ML estimates for known or invented materials (not first-principles results)

Task: estimate the ML-r2SCAN+rVV10 result for Sn(101) on top of BaCO3(101) (remark: this method failed a lab check).
Answer: work per unit area to separate the interface into two free surfaces 0.4 J m-2

Q: What does ML-r2SCAN+rVV10 give for amorphous Sn55Zn31Zr14 oxide (remark: a learned potential made the glass)?
A: The mass density is 6.2 g/cm³.

Task: estimate the ML-r2SCAN meta-GGA result for a-B₄₁Co₂₄Zr₁₈Fe₁₇ (remark: a learned potential made the glass).
Answer: mass density 6.9 g/cm³

Task: estimate the ML-r2SCAN meta-GGA result for Na3RhH6 (space group P-6m2).
Answer: ε_s 8

Q: What does ML-r2SCAN+rVV10 with HSE06 band edges give for NiAl(110) deposited on Y2SiO5(001) (X2 oxyorthosilicate type)?
A: The barrier height Φ_Bn is 3.0 eV.

Q: What does ML-r2SCAN+rVV10 give for the (12-32) face of Mo1 Nb5 (space group P-3m1)?
A: The work function Φ is 3.9 eV.

Task: estimate the ML-r2SCAN, quasi-harmonic to first order result for Co2 Ge2 Ni3 Si3 (space group Fm-3m).
Answer: average linear CTE at 300 K (r2SCAN) 12 ppm/K

Task: estimate the ML-r2SCAN+U and HSE06 result for ScBePO3·2H2O (space group P212121).
Answer: ε_s 7